Estimated by a model fitted to DFT

At the ML-estimated HSE06 level, a Be–Ca defect pair (Be(i)–Ca(Si)) in α-quartz SiO2 [P3_221, No. 154] shows a complex binding energy for Fermi level at the conduction band minimum (positive if bound) of 1.02 eV.
At the ML-HSE06 level, a Cu–Si defect pair (Cu(i)–Si(In)) in bixbyite In2O3 [Ia-3, No. 206] shows a complex binding energy for (Si(In)–Cu(i)) (q = +2) formed from Si(In) (q = +1) + Cu(i) (q = +1) (positive if bound) of 0.36 eV.
At the estimated HSE06 level, a Cu–Ba defect pair (Cu(Hf)–Ba(Hf)) in monoclinic HfO2 (remark: shallow levels aren't counted) shows a (4-/5-) defect level above the top of the valence band of 3.79 eV.
At the ML-HSE06 level, a Li–Cl defect pair (Li(i)–Cl(O)) in beta-Ga2O3 shows a complex binding energy for (Cl(O)–Li(i)) (q = +2) formed from Cl(O) (q = +1) + Li(i) (q = +1) (positive if bound) of -0.35 eV.
At the estimated HSE06 level, a Sn–B defect pair (Sn(Si)–B(C)) in 4H-SiC (remark: shallow levels aren't counted) shows a (+/0) defect level below the bottom of the conduction band of 2.87 eV.
According to ML-predicted HSE06, a C–As defect pair (C(O)–As(Zr)) in baddeleyite (ZrO2) (remark: shallow levels aren't counted) has a (7+/5+) defect level above the top of the valence band of 1.41 eV.
According to estimated r2SCAN, Cr migration by the interstitial mechanism in Al2O3 [C2/m] (θ-phase, charge +2) has a migration barrier of 0.79 eV.